Al2InO3P (C2/m)
functional: ML-HSE06 hybrid DFT
estimated band gap: 2.17 eV

RuAl(110) on BAs(110) (zinc blende structure)
functional: ML-r2SCAN+rVV10
remark: this method failed a lab check
work of separation: 2.72 J/m²

RuLa2CaBa (P4/mmm)
functional: ML-r2SCAN meta-GGA
shear modulus: 16.4 GPa

Cd2Cs2S3 (C2/m)
functional: ML-r2SCAN+rVV10
estimated band gap: 1.90 eV

CuZnFe2S4 (I-42m)
functional: ML-r2SCAN+rVV10
bulk modulus: 82 GPa

VFeMn2O6 (R3)
functional: ML-r2SCAN+U and HSE06
static permittivity: 29.6

CdMgSrP2 (C2/m)
functional: ML-DD-r2SCANH with spin-orbit coupling
estimated band gap: 2.05 eV

a-Co78Fe11B11
functional: ML-r2SCAN meta-GGA
remark: a learned potential made the glass
formation energy: 0.07 eV/atom